Surrogate-model predictions

Task: estimate the ML-estimated HSE06 result for Y on interstitial sites [+3] in La2O3 (hexagonal).
Answer: activation energy for migration 1.51 eV

Q: What does estimated r2SCAN give for Cr_C–V_C pair, q = +2 in SiC (3C)?
A: The energy barrier for diffusion (excluding formation) is 6.26 eV.

Task: estimate the ML-estimated r2SCAN result for interstitial S diffusion in GeO2 in P42/mnm (rutile, charge -2).
Answer: hopping barrier for long-range diffusion 0.66 eV

Q: What does ML-estimated r2SCAN give for the +3 state of mobile interstitial Bi in anatase TiO2?
A: The migration barrier is 1.31 eV.

Task: estimate the ML-predicted r2SCAN result for Nb_Zn–V_Zn pair carrying total charge +1 in ZnTe (zinc-blende).
Answer: migration enthalpy 1.57 eV

Task: estimate the ML-predicted r2SCAN result for B on Ti moving with a neighbouring V_Ti in hcp Ti.
Answer: migration barrier 1.11 eV

Q: What does estimated r2SCAN give for S_i with charge +2 in LiTaO3 in R3c (rhombohedral)?
A: The rate-limiting migration barrier is 1.38 eV.

Task: estimate the ML-estimated HSE06 result for migration of interstitial Cu in C in Fd-3m (diamond-cubic, charge +2).
Answer: energy barrier for diffusion (excluding formation) 0.71 eV

Task: estimate the ML-predicted r2SCAN result for the Ga_O–V_O complex, q = -1 in bixbyite Y2O3.
Answer: migration enthalpy 2.71 eV

Task: estimate the estimated HSE06 result for As migration by the interstitial mechanism in ZrSiO4 in I41/amd (zircon-type, charge +3).
Answer: diffusion barrier 1.32 eV

Task: estimate the ML-HSE06 result for interstitial Zr diffusion in GaN in P63mc (wurtzite, charge +4).
Answer: migration enthalpy 1.74 eV

Task: estimate the ML-estimated HSE06 result for the As interstitial with charge +3 in tetragonal SrTiO3.
Answer: kinetic barrier to long-range diffusion 1.12 eV

Q: What does ML-predicted r2SCAN give for interstitial S atoms with charge +2 in wurtzite AlN?
A: The migration energy is 1.69 eV.

Q: What does ML-estimated HSE06 give for mobile interstitial Ru with charge +2 in monoclinic HfO2?
A: The activation energy for migration is 3.7 eV.

Task: estimate the estimated r2SCAN result for the -1 state of vacancy-mediated Br_Si (V_Si partner) in Si (diamond-cubic).
Answer: kinetic barrier to long-range diffusion 1.76 eV

Task: estimate the surrogate r2SCAN result for W on Ga moving with a neighbouring V_Ga with charge +1 in zinc-blende GaSb.
Answer: migration barrier 1.9 eV

Task: estimate the ML-estimated r2SCAN result for interstitially diffusing Fe with charge +3 in ZrO2 (tetragonal).
Answer: migration barrier 2.33 eV

Q: What does estimated r2SCAN give for the interstitial Ta atom, q = +1 in BAs in F-43m (zinc-blende)?
A: The rate-limiting migration barrier is 2.71 eV.

Q: What does ML-HSE06 give for the Hf interstitial in the +2 charge state in Ga2O3 in C2/m (β-phase)?
A: The energy barrier for diffusion (excluding formation) is 1.91 eV.

Task: estimate the surrogate r2SCAN result for Pt atom at an interstitial site in charge state 0 in LaAlO3 (rhombohedral).
Answer: diffusion barrier 1.61 eV

Q: What does ML-estimated HSE06 give for S migration by the interstitial mechanism in SiGe in F-43m (ordered zinc-blende, charge -2)?
A: The migration barrier is 1.34 eV.

Q: What does estimated HSE06 give for the +3 state of N(Te) diffusing via V(Te) in CdTe (zinc-blende)?
A: The migration enthalpy is 1.32 eV.

Task: estimate the ML-predicted HSE06 result for Se migration by the vacancy mechanism in CaF2 in Fm-3m (fluorite-type, on F's site, paired with a vacancy of F, charge -2).
Answer: diffusion barrier 3.14 eV

Q: What does ML-r2SCAN give for Ti interstitial carrying total charge +3 in InGaAs2 (ordered zinc-blende)?
A: The kinetic barrier to long-range diffusion is 1.26 eV.